Approximate values from a learned model:

crystal; symmetry; functional; imaginary part of the interband dielectric function at 0.75 eV
AuSc₄Zn₃; P4/mmm; ML-r2SCAN meta-GGA; 18.1
AuCa₂Sn₃Zn₄; Pc; ML-r2SCAN meta-GGA; 25.7
Al₈Ba₃La; R3m; ML-r2SCAN meta-GGA; 57
Au8Zn2Al; Immm; ML-r2SCAN meta-GGA; 59
Sc₉Sn₁₀Y₃; Fm-3m; ML-r2SCAN meta-GGA; 33.1
Mg₅Ti₆Y; P-6m2; ML-r2SCAN meta-GGA; 52
Zr3Ir2RhGa3; P-62m; ML-r2SCAN meta-GGA; 32.8
CuLa₂Te; R-3m; ML-r2SCAN+rVV10; 37.9